{"compound": "Sr4Ca2La3P12Ru3S6", "space_group": "P1", "method": "ML-r2SCAN+rVV10, quasi-harmonic to first order", "mean linear thermal expansion coefficient at 300 K from r2SCAN [ppm/°C]": 10.1}
{"compound": "hexagonal SrZr₂O₅ (strontium zirconium oxide)", "space_group": "P-62m", "method": "ML-r2SCAN and HSE06", "static dielectric constant κ": 24.5}
{"compound": "rhombohedral TlBiS₂ (01-12) on tetragonal CuGaSe₂ (110)", "method": "ML-r2SCAN+rVV10 with HSE06 band edges", "hole barrier from TlBiS₂ into CuGaSe₂ [eV]": -0.20}
{"compound": "Te dissolved in Pt at 800 K", "method": "ML-r2SCAN meta-GGA", "segregation free energy at grain boundaries (ΔF_seg) [eV]": -0.72}